Estimates for ideal, clean interfaces

{"formula": "Fddd SrN6(011) on Pnma LaInO3(001)", "xc": "estimated r²SCAN+rVV10", "work per unit area to separate the interface into two free surfaces [J/m²]": 1.19}
{"formula": "Pm-3m SrMg(111) on P63/mmc AgCoO2(0001)", "xc": "estimated r²SCAN+rVV10", "remark": "this method failed a lab check: work of separation", "work per unit area to separate the interface into two free surfaces [J/m²]": 3.9}
{"formula": "A15 Nb3Te (111)/B2 HoRh (111) stack", "xc": "estimated r²SCAN+rVV10", "work per unit area to separate the interface into two free surfaces [J/m²]": 3.73}
{"formula": "rhombohedral Ti5Al2C3 (0001)/1T-PtTe2 (0001) stack", "xc": "estimated r²SCAN+rVV10", "work per unit area to separate the interface into two free surfaces [J/m²]": 2.54}
{"formula": "hcp Lu (10-11)/cubic CoSi2 (111) stack", "xc": "estimated r²SCAN+rVV10", "work per unit area to separate the interface into two free surfaces [J/m²]": 3.85}
{"formula": "cubic ZrN (100)/trigonal BaMg2Sb2 (0001) stack", "xc": "estimated r²SCAN+rVV10", "remark": "this method failed a lab check: work of separation", "work per unit area to separate the interface into two free surfaces [J/m²]": 1.04}
{"formula": "antifluorite Mg2Si (111)/wurtz-stannite Cu2MgSiS4 (010) stack", "xc": "estimated r²SCAN+rVV10", "work per unit area to separate the interface into two free surfaces [J/m²]": 0.66}
{"formula": "P63/mmc NiSb(10-10) on Pnma TiSi(210)", "xc": "estimated r²SCAN+rVV10", "work per unit area to separate the interface into two free surfaces [J/m²]": 1.59}